# Values estimated by a neural network (not first-principles results)

Task: estimate the ML-r2SCAN result for Sn6HoGeSe5S2 in P4/mmm.
Answer: intrinsic resistivity at 300 K 74 uOhm cm

Q: What does ML-r2SCAN give for La7Nb4Co21Si15 in Imma?
A: The intrinsic resistivity at 300 K is 120 uOhm cm.